Machine-learning estimates, not calculations

P6/mmm YSi2(11-20) on Pm-3m RuAl(110)
functional: estimated r²SCAN+rVV10
work of separation: 3.42 J m-2

Pm$\bar{3}$m ScPd$_{3}$(100) deposited on Fm$\bar{3}$m ThGe(100)
functional: estimated r²SCAN+rVV10
work of separation: 2.98 J m-2